Estimates from a network trained on simulations for materials that may not exist.

Calculations on Li3AgSn2Te6 in C222 with ML-r²SCAN+rVV10 (remark: without LO-TO splitting) yield a top zone-centre optical mode of 324 cm^-1.
Calculations on Mg16OS15 in I-43m with ML-r²SCAN (remark: without LO-TO splitting) yield a top zone-centre optical mode of 430 cm^-1.
Calculations on As2LuNaO7 in Pnma with ML-r²SCAN (remark: without LO-TO splitting) yield a top zone-centre optical mode of 988 cm^-1.
With ML-r²SCAN+rVV10, we obtain for AgDyS2 in P-42_1m (remark: without LO-TO splitting) a top zone-centre optical mode of 318 cm^-1.
With ML-r²SCAN, we obtain for Cs2Rb2TeO5 in P42/mnm (remark: without LO-TO splitting) a top zone-centre optical mode of 709 cm^-1.
Calculations on BeLi4N2O2Si in Pmmn with ML-HSEsol (remark: without LO-TO splitting) yield a top zone-centre optical mode of 1050 cm^-1.
Calculations on C7H5FO2 in P2_1/c with ML-r²SCAN (remark: without LO-TO splitting) yield a top zone-centre optical mode of 3202 cm^-1.
Calculations on Y2ThCo in Pnma with ML-r²SCAN (remark: without LO-TO splitting) yield a top zone-centre optical mode of 175 cm^-1.
With ML-PBEsol+U, we obtain for AgCr2CuO4 in P-6m2 (remark: without LO-TO splitting) a top zone-centre optical mode of 715 cm^-1.
Calculations on AsInO4 in Imma with ML-r²SCAN+U (remark: without LO-TO splitting) yield a top zone-centre optical mode of 924 cm^-1.
Calculations on CrO4V in P2/c with ML-r²SCAN+U (remark: without LO-TO splitting) yield a top zone-centre optical mode of 811 cm^-1.
Calculations on CdGa4InO15Sc3Ti in C2/m with ML-r²SCAN (remark: without LO-TO splitting) yield a top zone-centre optical mode of 774 cm^-1.
Calculations on DyPdSb in F-43m with ML-r²SCAN (remark: without LO-TO splitting) yield a top zone-centre optical mode of 151 cm^-1.
With ML-r²SCAN, we obtain for Mn2RhS4 in C2/m (remark: without LO-TO splitting) a top zone-centre optical mode of 344 cm^-1.
With ML-r²SCAN, we obtain for BaIr2P2 in P3221 (remark: without LO-TO splitting) a top zone-centre optical mode of 484 cm^-1.
With ML-r²SCAN, we obtain for CsF6Rh in R-3 (remark: without LO-TO splitting) a top zone-centre optical mode of 643 cm^-1.